Surrogate-model predictions

diamond-cubic Ge in Fd-3m, Zn-on-Ge substitution next to one N atom in place of a host Ge atom | ML-HSE06 | pair binding energy at total charge -1: 1.41 eV
monoclinic HfO2, Fe on Hf's site next to interstitial H | ML-estimated HSE06 (remark: shallow levels aren't counted) | ε(+2/+1) − E_V: 0.35 eV